Surrogate-model predictions

Calculations on the Ag_Al-Li_Al complex in AlN (aluminium nitride) with ML-HSE06 yield a binding energy ((Ag_Al-Li_Al)⁻¹ from Ag_Al⁰ + Li_Al⁻¹, > 0 is attractive) of 0.61 eV.

With ML-estimated HSE06, we obtain for the Ca_Al-Oᵢ complex in corundum (aluminum(III) oxide) (remark: shallow levels aren't counted) an ε(-1/-3) − Ev of 4.65 eV.

Calculations on the Ni_Hf-Sn_Hf complex in orthorhombic HfO₂ (hafnium(IV) oxide) (Pca2₁) with ML-HSE06 yield a binding energy ((Ni_Hf-Sn_Hf)⁰ from Ni_Hf⁰ + Sn_Hf⁰, > 0 is attractive) of 0.24 eV.

With surrogate HSE06, we obtain for the Cl_C-Te_Si complex in 4H-carborundum a binding energy ((Cl_C-Te_Si)⁰ from Cl_C⁰ + Te_Si⁰, > 0 is attractive) of 1.66 eV.

With estimated HSE06, we obtain for Mg migration by the vacancy mechanism in Si (Fd-3m) (diamond-cubic, on Si's site, paired with a vacancy of Si, charge +2) a migration barrier of 1.63 eV.

Calculations on interstitial Be next to interstitial Cr in wurtzite GaN (P63mc) with estimated HSE06 yield a binding energy ((Beᵢ-Crᵢ)⁺³ from Beᵢ⁺² + Crᵢ⁺¹, > 0 is attractive) of -0.62 eV.

Calculations on Cd on Zr's site next to interstitial Mn in monoclinic ZrO2 (P21/c) with surrogate HSE06 yield a binding energy (EF at midgap, > 0 is attractive) of 1.53 eV.

Calculations on the N_O-Feᵢ complex in ZnO (zinc monoxide) with estimated HSE06 yield a binding energy ((N_O-Feᵢ)⁺² from N_O⁰ + Feᵢ⁺², > 0 is attractive) of 1.44 eV.